Within ML-DFT-r2SCAN, the (112) surface of TaNbPt2 [I4/mmm] is found to have a work function of 4.7 eV.

An Al antisite on the Si site in AlKSiO4 [Pna21, No. 33] (in the growth that favours it most) was studied in ML-r2SCAN with HSE06 band edges (remark: further charges may be stable), where its formation energy with Fermi level in mid gap equals 0.4 eV.

monolayer BiOBr on Ni(111) was studied in ML-r2SCAN+rVV10, where its unrelaxed work of separation equals 0.5 J/m².

the SmOF(101) surface [P4/nmm, No. 129] (from the bulk band edges) was studied in ML-DFT-HSE06 (remark: 4f levels left out), where its ionization potential equals 7.1 eV.

Within ML-r2SCAN+rVV10, ZnScInTe3 [Cmcm] is found to have a hole mass of 0.4 m_e.

ScB12 on AlN(0001) was studied in ML-r2SCAN with HSE06 band edges (remark: this method failed a lab check), where its electron barrier equals 2.9 eV.

PtCu2Y2Ca2BaO10 [Cm, No. 8] was studied in ML-r2SCAN+U (remark: without LO-TO splitting), where its highest zone-center phonon frequency equals 657 cm⁻¹.

Within ML-r2SCAN+rVV10 with HSE06 band edges, Na(110) deposited on PoO2(110) (remark: this method failed a lab check) is found to have an electron barrier of -0.2 eV.

Pt3Pd [C2/m, No. 12] was studied in ML-DFT-PBEsol, where its resistivity at 300 K equals 11 μΩ cm.

Within ML-r2SCAN+U, Sc2NiO4 [Cm, No. 8] is found to have a bulk modulus of 177 GPa.

a-SiN:H (60 at.% Si, 18 at.% N and 22 at.% H, density 2.503 g/cm³) was studied in ML-DFT-r2SCAN (remark: a learned potential made the glass), where its static dielectric constant equals 14.

Within ML-DFT-r2SCAN, Au2CaNa2 [P42/mnm, No. 136] is found to have a resistivity at 300 K of 30 μΩ cm.

Within ML-DFT-r2SCAN, the KZn2BO3Cl2(10-11) surface [R32, No. 155] is found to have an ionization potential of 6.5 eV.

Al2RhIr [R-3, No. 148] was studied in ML-DFT-r2SCAN, where its estimated band gap equals 0.0 eV.

NaCl(100) on SnTe(110) was studied in ML-r2SCAN+rVV10 (remark: this method failed a lab check), where its work of separation equals 0.2 J/m².

Within ML-r2SCAN+rVV10, Cu2CdSiTe4(110) on KGeBr3(11-20) [R3m] (remark: this method failed a lab check) is found to have a work of separation of 0.3 J/m².